Estimated by a model fitted to DFT

[ML-estimated r2SCAN+rVV10] NaCl-type erbium arsenide (100) on a rhombohedral CaMgC₂O₆(10-14) substrate (remark: this method failed a lab check: work of separation): work of separation = 0.62 J/m²